# Approximate values from a learned model for materials that may not exist

[ML-RPBE] cubic ZrNiRhIn (110) (F-43m, No. 216): adsorption energy of C by RPBE = 1.9 eV
[an ML model of the study of adsorption in HSE06 (starting from r2SCAN's structures)] monoclinic Hg2Ge2SbP3 (041) (C2, No. 5): adsorption energy of NH3 by HSE06 = -0.9 eV